Estimated by a model fitted to DFT

According to ML-estimated r2SCAN+rVV10, a film of orthorhombic RuB2 (110) on orthorhombic SiS2 (010) (remark: this method failed a lab check: work of separation) has a W_sep of 0.61 J/m².
According to ML-estimated r2SCAN+rVV10, a film of rhombohedral NiS (02-21) on cubic TiRu (111) has a W_sep of 3.4 J/m².
At the ML-estimated r2SCAN+rVV10 level, a film of skutterudite IrSb3 (110) on c-BN (110) shows a W_sep of 0.95 J/m².
At the ML-estimated r2SCAN+rVV10 level, I4/mcm Ta2Si(112) on F-43m BAs(110) (remark: this method failed a lab check: work of separation) shows a W_sep of 2.82 J/m².